Estimated by a model fitted to DFT

formula; space group; case; functional; result
cubic Sc2O3; Ia-3; Mo on Sc's site next to a vacancy of O; ML-HSE06; Eb (isolated defects minus complex) for Mo_{Sc} (q = +1) + V_{O} (q = +2) → (Mo_{Sc}-V_{O}) (q = +3) -0.27 eV
4H-SiC; #186; Hf interstitial migration, doubly positive; ML-predicted HSE06; migration barrier 2.45 eV
monoclinic ZrO2; P21/c; Si on O's site next to Ta on Zr's site; ML-estimated HSE06; Eb (isolated defects minus complex) for Si_{O} (q = +4) + Ta_{Zr} (q = +1) → (Si_{O}-Ta_{Zr}) (q = +5) -0.38 eV
InGaZnO4; #10; Be–Mg complex (Be_{In}–Mg_{Zn}), alloy with ordered site occupancy; surrogate HSE06; Eb (isolated defects minus complex) for Be_{In} (q = 0) + Mg_{Zn} (q = 0) → (Be_{In}-Mg_{Zn}) (q = 0) 0.09 eV